Neural-network predictions for known or invented materials (not simulated directly)

We ran ML-r2SCAN+rVV10 with HSE06 band edges on a film of LaRh2(100) on cubic LaAlO3(110) (remark: this method failed a lab check) and found that its electron barrier is 1.12 eV. When a film of CoPt(101) on BiGaO3(001) is calculated with ML-r2SCAN+rVV10 with HSE06 band edges (remark: this method failed a lab check), the electron barrier is 0.96 eV. When Fm-3m YH2(111) on Fd-3m C(111) is calculated with ML-r2SCAN+rVV10 with HSE06 band edges (remark: this method failed a lab check), the electron barrier is 4.27 eV. When P6422 TaSi2(10-10) on Fm-3m SnF3(100) is calculated with ML-r2SCAN+rVV10 with HSE06 band edges (remark: this method failed a lab check), the electron barrier is 0.91 eV. We ran ML-r2SCAN+rVV10 with HSE06 band edges on Im-3m Mo(110) on I4mm BaSrTi2O6(110) [perovskite (100)] (remark: this method failed a lab check) and found that its electron barrier is 0.22 eV. When a film of Al(100) on BaO(100) is calculated with ML-r2SCAN+rVV10 with HSE06 band edges (remark: this method failed a lab check), the electron barrier is 0.41 eV. When a film of ThGe(100) on SrO(100) is calculated with ML-r2SCAN+rVV10 with HSE06 band edges (remark: this method failed a lab check), the electron barrier is 1.26 eV. When a film of ThGe(100) on HfSe3(001) is calculated with ML-r2SCAN+rVV10 with HSE06 band edges (remark: this method failed a lab check), the electron barrier is 0.18 eV. When a film of Cu3Au(110) on Bi4Ge3O12(110) is calculated with ML-r2SCAN+rVV10 with HSE06 band edges (remark: this method failed a lab check), the electron barrier is 1.91 eV. We ran ML-r2SCAN+rVV10 with HSE06 band edges on a film of RuAl(110) on Se(10-10), lattice match 2 (remark: this method failed a lab check) and found that its electron barrier is 1.04 eV. When a film of Rh(100) on AlN(10-10) is calculated with ML-r2SCAN+rVV10 with HSE06 band edges (remark: this method failed a lab check), the electron barrier is 3.35 eV. We ran ML-r2SCAN+rVV10 with HSE06 band edges on a film of W2B(211) on AgGaSe2(103) (remark: this method failed a lab check) and found that its electron barrier is 0.37 eV. When a film of Ta(100) on CaZn2P2(0001) is calculated with ML-r2SCAN+rVV10 with HSE06 band edges (remark: this method failed a lab check), the electron barrier is 0.62 eV. When a film of SrTl(110) on hexagonal MoTe2(0001) is calculated with ML-r2SCAN+rVV10 with HSE06 band edges (remark: this method failed a lab check), the electron barrier is 0.26 eV. When R-3m LiPb(01-12) on Fm-3m Na2S(111) is calculated with ML-r2SCAN+rVV10 with HSE06 band edges (remark: this method failed a lab check), the electron barrier is 0.95 eV. We ran ML-r2SCAN+rVV10 with HSE06 band edges on a film of In(001) on Zn2SnO4(001) [spinel (100)] (remark: this method failed a lab check) and found that its electron barrier is -0.03 eV. We ran ML-r2SCAN+rVV10 with HSE06 band edges on a film of β-W(100) on HfSe3(001) (remark: this method failed a lab check) and found that its electron barrier is 0.01 eV. When a film of Ti2O3(0001) on CaIn2P2(0001) is calculated with ML-r2SCAN+rVV10 with HSE06 band edges (remark: this method failed a lab check), the electron barrier is 1.01 eV. We ran ML-r2SCAN+rVV10 with HSE06 band edges on a film of Ag(100) on PbI2(0001) [4H polytype] (remark: this method failed a lab check) and found that its electron barrier is -0.44 eV. When P-62m TaN(10-11) on I4/mmm Ca4As2O(001) is calculated with ML-r2SCAN+rVV10 with HSE06 band edges (remark: this method failed a lab check), the electron barrier is 0.57 eV. We ran ML-r2SCAN+rVV10 with HSE06 band edges on a film of HoMg(110) on SnO2(110), lattice match 2 (remark: this method failed a lab check; 4f levels left out) and found that its electron barrier is -0.68 eV. We ran ML-r2SCAN+rVV10 with HSE06 band edges on a film of ThRh3(111) on MnTiO3(10-14) (remark: this method failed a lab check) and found that its electron barrier is 1.16 eV. When R-3m PdCoO2(01-12) on P4/nmm SnO(001) is calculated with ML-r2SCAN+rVV10 with HSE06 band edges (remark: this method failed a lab check), the electron barrier is -0.22 eV. When a film of Ba3SnO(100) on MgB7(011) is calculated with ML-r2SCAN+rVV10 with HSE06 band edges (remark: this method failed a lab check), the electron barrier is 1.19 eV.